amorphous 45.3HfO2·38.4ZrO2·9.3Al2O3·7In2O3 by ML-r2SCAN+rVV10 (remark: a learned potential made the glass) -> formation energy -3.4 eV/atom
amorphous Si44Al29B27 oxynitride with 49% N by ML-r2SCAN+rVV10 (remark: a learned potential made the glass) -> formation energy -1.9 eV/atom